## Sr2LaBiO6 in P21/c, neutral La vacancy, La-rich
ML-DFT-r2SCAN results
formation enthalpy: 12.47 eV

## La3Mg/a-ZrO2
ML-DFT-r2SCAN results
remark: a learned potential made the glass
W_sep (unrelaxed): 3.57 J/m2

## crystalline LuNi/a-HfSiO4, with 7 interfacial O atoms per nm²
ML-DFT-r2SCAN results
remark: a learned potential made the glass
W_sep (unrelaxed): 2.72 J/m2

## Pnma LaAsTe(001) on Pm-3m Ca3PN(110)
ML-r2SCAN+rVV10 results
remark: this method failed a lab check
ideal work of separation: 1.19 J/m2

## hexagonal NbSe2(0001) on cubic CaS(100)
ML-r2SCAN+rVV10 with HSE06 band edges results
remark: this method failed a lab check
Schottky barrier height for electrons: 2.98 eV

## cubic Na2S(111) on orthorhombic PbZrO3(001), coincidence cell 2
ML-r2SCAN+rVV10 results
remark: this method failed a lab check
ideal work of separation: 1.12 J/m2

## amorphous Al82Si18 oxynitride with 24% N
ML-r2SCAN+rVV10 results
remark: a learned potential made the glass
density: 3.06 g/cm3

## Y2Hf5ZnIn3Pt in P63/mcm, No. 193
ML-DFT-r2SCAN results
predicted E_gap: 0.00 eV

## a-Mg₀.₅₉Y₀.₄₁O₀.₈₆N₀.₂₃
ML-DFT-HSE06 results
remark: a learned potential made the glass
predicted band gap including tail states: 3.30 eV

## Cu(NO3)2 (cupric nitrate) in P21/c, No. 14
ML-r2SCAN+rVV10 results
remark: without LO-TO splitting
ω_max(Γ): 1518 cm-1

## C2H5RbN3O4PS in P-1, No. 2
ML-r2SCAN+rVV10 results
enthalpy of formation: -0.98 eV/atom

## PtZn on an AlGaAs2(110) substrate
ML-r2SCAN with HSE06 band edges results
remark: this method failed a lab check
Schottky barrier height for electrons: 0.91 eV

## cubic ScAl3(110) on orthorhombic RuSb2(010)
ML-r2SCAN+rVV10 results
remark: this method failed a lab check
ideal work of separation: 1.96 J/m2

## Zn2Cr3O8 in P63mc, No. 186
ML-r2SCANh results
enthalpy of formation: -1.99 eV/atom

## non-crystalline Ge13Se87
an ML model of a learned potential results
density: 4.01 g/cm3

## orthorhombic Bi2S3(100) with a cubic InSb(110) overlayer
ML-r2SCAN+rVV10 with HSE06 band edges results
band offset VBM(InSb) − VBM(Bi2S3): 1.63 eV